Estimates from a network trained on simulations for possibly hypothetical materials (not calculations):

- a-Ta₀.₇P₀.₃O₂.₅ deposited on 4H-SiC: ML-r2SCAN with hybrid band edges (remark: a learned potential made the glass; this method failed a lab check) ΔEc (barrier for electrons) 0.94 eV
- Ga2SbAs3 (space group Cmc21): ML-HSE06 ΔHf -0.23 eV atom⁻¹
- PdPS bilayer: ML-r2SCAN+rVV10 (remark: this method failed a lab check) work of separation W_sep 0.440 J m⁻²
- Hf5Zn4 (space group I4/mmm), (321) surface: ML-r2SCAN workfunction 3.96 eV